At the ML-r2SCAN level, LaPd7O12 (Im-3) shows a plasma frequency of 2.2 eV.
According to ML-r2SCAN with HSE06's shift, a-GeO2-HfO2-SiO2 (molar ratio 67:23:10) (remark: a learned potential made the glass; this method failed a lab check) has an estimated Tauc gap of 5.0 eV.
According to ML-r2SCAN+rVV10, the CdAs2(100) (I4122)/Au(100) (Fm-3m) interface, coincidence cell 3 (remark: this method failed a lab check) has a work of separation of 1.4 J/m².
At the ML-PBEsol+U level, Ba7Ca2Mn5O20 (Amm2, #38) (remark: without LO-TO splitting) shows a highest zone-center phonon frequency of 755 cm⁻¹.
According to ML-r2SCAN+rVV10 with HSE06 band edges, AlAs(110) (F-43m)/RbLuS2(10-11) (R-3m), coincidence cell 2 has a valence offset (film less substrate) of 0.8 eV.
According to ML-r2SCAN, La3PdGe3 (Imm2, #44) has an estimated band gap of 0.0 eV.
At the ML-r2SCAN level, Ag4BrF3 (Pmmn, #59) shows a hole mass of 1.4 m_e.
According to ML-r2SCAN, Cr3Ga4NiRh12 (P3m1) has a plasma frequency of 2.5 eV.
At the ML-r2SCAN level, a neutral tantalum vacancy defect (VTa) in ScTaO4 (P4212, #90) (Ta-rich conditions) shows a formation energy of 16.3 eV.
According to ML-r2SCAN+rVV10, Pt4Ag7Ga (110) (P-1, #2) has a work function of 4.6 eV.
According to ML-r2SCAN+rVV10 with HSE06 band edges, a film of NiAl(110) (Pm-3m) on GeTe(111) (Fm-3m) (remark: this method failed a lab check) has an electron barrier of 0.3 eV.
At the ML-HSE06 level, Sr3Mo2O9 (C2/c, #15) (remark: without LO-TO splitting) shows a highest zone-center phonon frequency of 900 cm⁻¹.